Surrogate-model predictions

monoclinic HfO2, Si at a site normally held by Hf immediately neighbouring a single P atom replacing Hf by estimated HSE06 -> binding energy (Fermi level at the host's own trapped hole's level) 0.83 eV
wurtzite ZnO, S at a site normally held by O as a nearest neighbour of the Fe_i defect by estimated HSE06 -> binding energy (positive if they attract) (S_O(0) + Fe_i(+2) → S_O–Fe_i(+2)) 0.15 eV
3C-SiC, Mg replacing a Si atom next to O substituting for Si by estimated HSE06 (remark: shallow levels aren't counted) -> thermodynamic +1/0 level above the valence band 0.38 eV
wurtzite BeO, C(i)^+2 by surrogate r2SCAN -> migration enthalpy 2.02 eV
rhombohedral LaAlO3 in R-3c, B_Al-Lu_Al complex by ML-HSE06 -> complex binding energy with E_F at the valence band's top 0.34 eV
cubic Y2O3 in Ia-3, Zr on Y's site next to interstitial vanadium (V, which isn't a vacancy) by ML-HSE06 -> binding energy Eb (Fermi level in the middle of the gap, energy released on pairing) -0.34 eV
corundum (Al2O3), C interstitial in the first coordination shell of one Zr atom in place of a host Al atom by surrogate HSE06 -> binding energy for E_F pinned at mid-gap 0.93 eV
Cu2O in Pn-3m, Ge on Cu's site next to O on Cu's site by surrogate HSE06 (remark: shallow levels aren't counted) -> transition level above valence band (+2/+1) 0.07 eV